crystal & method & density (d) [g/cm^3] \\
\hline
La$_{0.58}$Si$_{0.42}$O$_{x}$N$_{y}$ glass (N/(N+O) = 0.24) & an ML model of a learned potential & 5.10 \\